| Compound | Space group | Functional | Result |
|---|---|---|---|
| Al$_4$BeS$_7$ | C2/m, No. 12 | ML-DFT-r2SCAN | high-frequency dielectric constant 5.82 |
| WBiBaTlO$_6$ | R3, No. 146 | ML-DFT-r2SCAN | optical dielectric constant calculated with r2SCAN 5.58 |
| HgMg$_4$RbSbTe$_6$S | Cm, No. 8 | ML-DFT-HSE06 | high-frequency dielectric constant 6.26 |
| ordered BeSe$_{0.5}$S$_{0.5}$ | Pna2$_1$, No. 33 | ML-DFT-r2SCAN | optical dielectric constant calculated with r2SCAN 5.26 |
| Sm$_{2}$InGaO$_{6}$ (samarium indium gallium oxide) | P2$_{1}$/c, monoclinic | ML-DFT-r2SCAN | high-frequency dielectric constant 4.34 |
| Al$_2$Ta$_2$K$_2$S$_3$O$_3$F$_6$ | P$\bar{1}$, No. 2 | ML-r2SCAN and HSE06 | high-frequency dielectric constant 3.02 |
| HfPr$_2$SiB$_2$O$_{10}$ | P$\bar{4}$, No. 81 | ML-DFT-r2SCAN | high-frequency dielectric constant 3.75 |
| MoScSbO$_6$ | P$\bar{1}$, No. 2 | ML-DFT-r2SCAN | high-frequency dielectric constant 5.35 |
| Nb$_4$Na$_2$O$_{11}$ | R$\bar{3}$c, No. 167 | ML-DFT-HSE06 | high-frequency dielectric constant 4.91 |
| ZrAl$_2$O$_5$ | P$\bar{1}$, No. 2 | ML-DFT-HSE06 | high-frequency dielectric constant 3.58 |
| YPb$_2$SbO$_6$ | C2/m, No. 12 | ML-DFT-HSE06 | high-frequency dielectric constant 5.01 |
| cubic AlKO$_2$ | - | ML-r2SCANh | high-frequency dielectric constant 2.45 |